Q: What does ML-r2SCAN+rVV10 give for MgScSn2BiSeS7 (space group P-1)?
A: The compression modulus is 47.5 GPa.

Q: What does ML-r2SCAN+rVV10 give for amorphous Ta₀.₇₂Al₀.₂₈O₁.₆₄N₀.₃₉ (remark: a learned potential made the glass)?
A: The formation energy E_f is -2.71 eV atom⁻¹.